Predictions of a model fitted to DFT for real and hypothetical materials (not calculations).

With ML-r2SCAN, we obtain for Sc4GeTe2S (space group P-6m2, No. 187) an imaginary part of the dielectric constant due to interband transitions at 1.5 eV of 12.3.

Calculations on Cu4Si3BiO11 (space group P4/nmm, No. 129) with ML-r2SCAN+U+rVV10 yield an atomic volume of 11.8 Å3/atom.